# Estimates from a network trained on simulations (not calculations)

When Cu₂As on top of BP(001) is calculated with ML-r²SCAN, the interface energy is 0.75 J/m². When TaIr₃ on top of α-Ga₂O₃(0001) is calculated with ML-r²SCAN, the interface energy is 2.02 J/m². When Nb3Ga on InGaP2(110) is calculated with ML-r²SCAN, the interface energy is 0.17 J/m². When ZrGa2 on CdSe(10-10) is calculated with ML-r²SCAN, the interface energy is 0.35 J/m². When TaPd₃ on top of β-Ga₂O₃(010) is calculated with ML-r²SCAN, the interface energy is 1.25 J/m². We ran ML-r²SCAN on YIn on top of AlGaSb₂(001) and found that its interface energy is -0.50 J/m². When HfB₂ on top of Si(110) is calculated with ML-r²SCAN, the interface energy is 1.85 J/m². We ran ML-r²SCAN on Na on top of GaSb(100) and found that its interface energy is -1.26 J/m². When Cr₃Si on top of InAlAs₂(110) is calculated with ML-r²SCAN, the interface energy is 2.12 J/m². We ran ML-r²SCAN on VIr on top of Si(111), with P segregated at the interface and found that its interface energy is 0.10 J/m². When ZrRuSi on top of AlP(001) is calculated with ML-r²SCAN, the interface energy is 0.82 J/m². We ran ML-r²SCAN on Ti₅Sn₃ on top of SiGe(110) and found that its interface energy is 0.01 J/m². When YSn₃ on top of AlP(001) is calculated with ML-r²SCAN, the interface energy is 0.29 J/m². We ran ML-r²SCAN on EuSi₂ on top of GaAs(110) and found that its interface energy is -0.17 J/m². We ran ML-r²SCAN on Nb₆C₅ on top of Si(110), with Mg segregated at the interface and found that its interface energy is 0.88 J/m². We ran ML-r²SCAN on ScCu2Ga on Si(110) and found that its interface energy is 0.35 J/m². We ran ML-r²SCAN on Au₃Cu on top of Si(100), with Zn segregated at the interface and found that its interface energy is 0.44 J/m². We ran ML-r²SCAN on Mo2B on ZnO(000-1) and found that its interface energy is 0.90 J/m². We ran ML-r²SCAN on Zr₅Si₃ on top of CdS(101̄0) and found that its interface energy is -0.47 J/m². We ran ML-r²SCAN on IrSi on top of β-Ga₂O₃(2̄01) and found that its interface energy is 0.62 J/m². We ran ML-r²SCAN on BeCo on top of CdS(0001̄) and found that its interface energy is 0.44 J/m². We ran ML-r²SCAN on RuB2 on InAlP2(110) and found that its interface energy is 1.33 J/m². When Nb₃Pt on top of 6H-SiC(0001̄) is calculated with ML-r²SCAN, the interface energy is 1.61 J/m². We ran ML-r²SCAN on FeGe on AlP(001) and found that its interface energy is 1.64 J/m².